README: all listed values are machine-learned estimates of what the stated method would give and should not be cited as calculations or measurements. Some random noise has been added.

The ML-HSE06 result for the E_bind for neutral pair from neutral constituents (> 0 is attractive) of F on O's site next to interstitial Sc in alpha-SnO (P4/nmm) is about 0.3 eV.
Going by ML-r²SCAN, the work of separation for the W(110)-on-V2C(111) interface carrying a sheet density of 9.0e14 B atoms per cm² (remark: not checked against measurements) should be 4.94 J/m2.
Next is the (H<sub>i</sub>–S<sub>Si</sub>) defect complex in zinc-blende SiGe (an ordered alloy), where ML-HSE06 puts the pair binding energy for neutral pair from neutral constituents (energy cost of separating the pair) at about 1.7 eV.
Here the relaxed interfacial work of separation for Au(001)/ZrSiO4(101) with a sheet density of 9.1e14 H atoms per cm² between film and substrate (remark: not checked against measurements) is given by ML-r²SCAN as 0.4 J/m2.
The ML-r²SCAN functional places the relaxed work of separation (impurity left on the energetically preferred surface) for the Na(110)/B-ended MoB2(0001) boundary decorated with a sheet density of 1.1e15 Mg atoms per cm² (remark: not checked against measurements) at about 0.9 J/m2.
Within the ML-HSE06 approximation, the binding energy of the complex (energy cost of separating the pair) for neutral pair from neutral constituents for Hf substituting for La next to Mn substituting for La (Hf_{La}–Mn_{La}) in hexagonal La2O3 (P-3m1, #164) takes the value about 0.5 eV.
For the Zn_i-Cl_O associate in θ-aluminum oxide, the binding energy (positive if they attract) (between neutral defects) at the ML-HSE06 level of theory is about -1.88 eV.
System: Ru(0001) on C-ended W2C(110) with 7.5 atoms/nm² of F between them (remark: this method has passed no lab check, and failed one on pairs that react); functional: ML-r²SCAN+rVV10; film-substrate work of separation (including relaxation, with the impurity remaining on the surface where it is more stable): 0.79 J/m2.
The predicted work of separation after relaxation for the interface between Ag(001) and HfGeO4(001) containing 13.6 C atoms per square nanometre (remark: this method failed a lab check: a work of adhesion's change between two substrates), using ML-r²SCAN+rVV10, is 0.6 J/m2.
